Machine-learning estimates, not calculations

With ML-estimated r2SCAN+rVV10, we obtain for I41md NbP(101) on P42/mnm RuO2(100) an interface separation energy of 3.76 J m⁻².

Calculations on Fm-3m Rh2P(100) on P6/mmm LaZn5(0001) with ML-estimated r2SCAN+rVV10 yield an interface separation energy of 4.09 J m⁻².

Calculations on Pnma Ni2Si(001) on Fd-3m YNi2(100) with ML-estimated r2SCAN+rVV10 yield an interface separation energy of 3.64 J m⁻².

Calculations on A15 W(110) on top of cubic Bi4Si3O12(110) with ML-estimated r2SCAN+rVV10 (remark: this method failed a lab check: work of separation) yield an interface separation energy of 2.56 J m⁻².

With ML-estimated r2SCAN+rVV10, we obtain for orthorhombic CuSe2(010) on top of hexagonal WC(10-11) an interface separation energy of 2.72 J m⁻².

Calculations on TiAl(101) in contact with Co2Si-type Ni2Si(101) with ML-estimated r2SCAN+rVV10 (remark: this method has passed no lab check, and failed one on pairs that react) yield a work of interfacial separation per unit area of 3.79 J m⁻².

With ML-estimated r2SCAN+rVV10, we obtain for Pd(111) in contact with C(001) (diamond type) (remark: this method failed its lab check) a work of interfacial separation per unit area of 3.75 J m⁻².

With ML-estimated r2SCAN+rVV10, we obtain for cubic LaZn(110) on top of cubic Laves phase NdMg2(111) an interface separation energy of 1.77 J m⁻².